Output of a DFT surrogate for real and hypothetical materials:

| Formula | Space group | Theory | Shear modulus of elasticity [GPa] |
|---|---|---|---|
| TcK2I6 | P21/c | ML-r2SCAN+rVV10 | 6.0 |
| K3Al2Bi3 | Cmcm | ML-r2SCAN+rVV10 | 11.8 |
| Ag2Y2Cs2I3Br9 | P-1 | ML-r2SCAN+rVV10 | 5.7 |
| Li2NiB2 | P4/mbm | ML-r²SCAN | 73 |
| Nb4NiSr23O32 | P1 | ML-r²SCAN | 50 |
| MnFe2Pt4O14 | I4/mmm | ML-r2SCAN+rVV10 | 88 |
| SrCaMgAs2 | Cmc21 | ML-r2SCAN+rVV10 | 31.9 |
| Eu2YIrF3 | P1 | ML-r2SCAN+rVV10 | 26.6 |